Output of a DFT surrogate for materials that may not exist (not calculations):

Task: estimate the ML-DFT (r2SCAN) result for FrH₄N₂Na (space group No. 2).
Answer: m_e* 0.4 m0

Q: What does ML-DFT (r2SCAN) give for ClO₄Rb (space group No. 164)?
A: The m_h is 10 m0.

Task: estimate the ML-DFT (r2SCAN) result for Re₄Ta₃Ti (space group No. 166).
Answer: incompressibility 284 GPa

Task: estimate the ML-DFT (r2SCAN) result for CuO₈Tc₂ (space group No. 148).
Answer: clamped-ion dielectric permittivity ε(∞) 3.8